Machine-learning estimates, not calculations

{"formula": "TaAs (001)/Sr₃SiO (100) interface", "xc": "surrogate r²SCAN+rVV10", "remark": "this method failed a lab check: work of separation", "work of separation [J/m²]": 1.52}
{"formula": "C2/c Cu6Sn5(110) on Pmmn Cu3Al(001)", "xc": "surrogate r²SCAN+rVV10", "work of separation [J/m²]": 2.56}